A fitted model's guesses for real and hypothetical materials

Task: estimate the ML-r2SCAN result for a neutral vacancy on the P sublattice in Mg2PO4F [C2/c] (P-rich).
Answer: formation energy E_f 13.97 eV

Task: estimate the ML-r2SCAN result for a neutral vacancy on the P sublattice in AgY2P2O [C2/m] (P-rich).
Answer: formation energy E_f 1.14 eV

Task: estimate the ML-r2SCAN result for a neutral vacancy on the Ga sublattice in GaDy2Te [P63/mmc] (Ga-rich).
Answer: formation energy E_f 2.01 eV

Q: What does ML-r2SCAN give for a neutral vacancy on the Ba sublattice in Ba5B2Rh8 [Fd-3m] (Ba-rich)?
A: The formation energy E_f is 1.21 eV.

Q: What does ML-r2SCAN give for a neutral vacancy on the Pt sublattice in Pt9Pd10Ir3Hf2 [C2] (Pt-rich)?
A: The formation energy E_f is 0.99 eV.

Q: What does ML-r2SCAN give for a neutral O vacancy in Co3CO3 [P21/m] (O-rich)?
A: The formation energy E_f is 3.70 eV.

Q: What does ML-r2SCAN give for a neutral vacancy on the Ni sublattice in Ni3Ge [Pm-3m] (Ni-rich)?
A: The formation energy E_f is 1.21 eV.

Task: estimate the ML-r2SCAN result for a neutral vacancy on the O sublattice in Ta2Ir2Ba3KO12 [Pn-3] (O-rich).
Answer: formation energy E_f 4.26 eV

Q: What does ML-r2SCAN give for a neutral vacancy on the Ru sublattice in RuIn8Be3Sr3 [R-3m] (Ru-rich)?
A: The formation energy E_f is 1.18 eV.

Q: What does ML-r2SCAN+U give for a neutral vacancy on the O sublattice in pyrochlore Ti2Tm2O7 (O-rich)?
A: The formation energy E_f is 5.29 eV.

Task: estimate the ML-r2SCAN result for a neutral vacancy on the Ba sublattice in Zn40Ba21 [P31m] (Ba-rich).
Answer: formation energy E_f 1.15 eV

Q: What does ML-r2SCAN give for a neutral O vacancy in InVO4 [C2/c] (O-rich)?
A: The formation energy E_f is 4.16 eV.

Q: What does ML-r2SCAN give for a neutral vacancy on the Mn sublattice in MnSr2OS3 [P21] (Mn-rich)?
A: The formation energy E_f is 4.47 eV.

Task: estimate the ML-r2SCAN result for a neutral vacancy on the C sublattice in Zr2CSe [P63/mmc] (C-rich).
Answer: formation energy E_f 3.33 eV

Task: estimate the ML-r2SCAN result for a neutral vacancy on the Mg sublattice in Ti6O2Mg [P42/mnm] (Mg-rich).
Answer: formation energy E_f 1.92 eV

Q: What does ML-r2SCAN give for a neutral vacancy on the O sublattice in Ge3Sb4O12 [I-43d] (O-rich)?
A: The formation energy E_f is 3.40 eV.

Task: estimate the ML-r2SCAN result for a neutral Se vacancy in MnTeSe3 [R-3c] (Se-rich).
Answer: formation energy E_f 0.77 eV

Task: estimate the ML-r2SCAN+rVV10 result for a neutral Se vacancy in As16Se21S3 [P-1] (Se-rich).
Answer: formation energy E_f 0.98 eV

Task: estimate the ML-r2SCAN result for a neutral vacancy on the Li sublattice in In2Li2TeS3 [C2] (Li-rich).
Answer: formation energy E_f 3.53 eV

Q: What does ML-r2SCAN give for a neutral vacancy on the vanadium sublattice in V3Ti [Fm-3m] (V-rich)?
A: The formation energy E_f is 1.93 eV.

Task: estimate the ML-r2SCAN+U result for a neutral vacancy on the vanadium sublattice in V2FeBaNa2O8 [C2/m] (V-rich).
Answer: formation energy E_f 7.93 eV

Task: estimate the ML-r2SCAN+rVV10 result for a neutral vacancy on the S sublattice in Cu4Al4Te4S3F [Cc] (S-rich).
Answer: formation energy E_f 3.47 eV

Q: What does ML-r2SCAN give for a neutral vacancy on the N sublattice in Ti2Hf3N6 [P63/mmc] (N-rich)?
A: The formation energy E_f is 3.15 eV.

Task: estimate the ML-r2SCAN result for a neutral C vacancy in TiWC2 [P4/mmm] (C-rich).
Answer: formation energy E_f -0.39 eV